{"formula": "MgAl2O4", "sg": "No. 160", "case": "O_{i} defect, growth conditions most conducive to defect formation", "xc": "ML-r2SCAN with HSE06 band edges", "remark": "further charges may be stable", "formation energy with the Fermi level at midgap [eV]": 3.39}
{"formula": "ordered Mg0.5Cd0.5Se", "sg": "No. 115", "case": "Ti_{Cd} defect", "xc": "an ML model of the study of a defect (r2SCAN+rVV10, against HSE06's band edges, with one trapped carrier's self-interaction removed)", "remark": "further charges may be stable", "defect formation energy for a midgap Fermi level, minimized over the allowed atomic chemical potentials [eV]": 0.74}
{"formula": "BiInTe3", "sg": "P21/m", "case": "F on Te's site, in the growth that favours it most", "xc": "ML-r2SCAN with HSE06 band edges", "remark": "further charges may be stable", "formation energy with the Fermi level at midgap [eV]": 0.72}
{"formula": "Ra2Fe2O5", "sg": "No. 46", "case": "Ni_{Fe} defect, growth conditions most conducive to defect formation", "xc": "ML-r2SCAN with HSE06 band edges", "remark": "further charges may be stable", "formation energy with the Fermi level at midgap [eV]": 0.41}